# Machine-learning estimates for materials that may not exist (not calculations)

Within ML-r2SCAN, HfNbSn (space group P4/nmm) is found to have a predicted band gap of 0.00 eV. GdICl$_{2}$ (space group P2$_{1}$/m) was studied in ML-r2SCAN, where its mean electron mass equals 27.3 electron masses. Within ML-r²SCAN+rVV10 with HSE06 band edges, Zr$_{3}$Al$_{3}$C$_{5}$(0001) on a ZnAl$_{2}$S$_{4}$(111) substrate (remark: this method failed a lab check) is found to have an electron barrier of 0.72 eV. a TiN(001) coating on B-terminated NbB$_{2}$(0001) was studied in ML-r²SCAN+rVV10 (remark: this method failed a lab check), where its work of separation equals 2.32 J/m². lutetium oxide hydroxide (LuO(OH)) (space group Imm2) was studied in ML-r²SCANh (remark: without LO-TO splitting), where its top optical phonon equals 3491 cm⁻¹. Re$_{8}$WC(10$\bar{1}$1) (space group P3m1) was studied in ML-PBEsol, where its work function equals 4.88 eV. Se-doped Al at 500 K was studied in ML-r2SCAN, where its free energy of segregation to grain boundaries equals -0.92 eV. Within ML-r2SCAN, amorphous Zn48W30In22 oxide (remark: a learned potential made the glass) is found to have a static dielectric constant of 13.8. Within ML-r²SCAN+rVV10 with HSE06 band edges, hexagonal NbN(10$\bar{1}$1) on a MgAl$_{2}$O$_{4}$(110) substrate, coincidence cell 2 (remark: this method failed a lab check) is found to have an electron barrier of 2.73 eV. a Pt(001) coating on WB(112) was studied in ML-r²SCAN+rVV10 (remark: this method failed a lab check), where its work of separation equals 4.66 J/m². Within ML-GW (G₀W₀@r²SCAN), Na3Co4Cu3Mo6O30 (space group C2/c) is found to have a predicted band gap of 1.46 eV. Within ML-r2SCAN, Au-doped Ni at 550 K is found to have a free energy of segregation to grain boundaries of -0.61 eV. Within ML-r²SCAN+U and HSE06, NbFeCa$_{2}$O$_{6}$ (space group P2$_{1}$/c) is found to have a static permittivity of 40.3. an amorphous SiO$_{2}$–HfO$_{2}$ dielectric stack incorporating a layer of Rb–Dy–O with cation fractions of 75% Rb and 25% Dy was studied in ML-r2SCAN (remark: a learned potential made the glass; this method failed a lab check; the HfO2 is largely crystalline), where its threshold shift equals -1.717 V. amorphous Bi81Sc10Nb9 oxide was studied in ML-r²SCAN with HSE06's shift (remark: a learned potential made the glass; this method failed a lab check), where its predicted Tauc gap equals 3.17 eV. δ-Ga$_{3}$Ni$_{5}$(221) was studied in ML-r2SCAN, where its surface energy equals 1.59 J/m².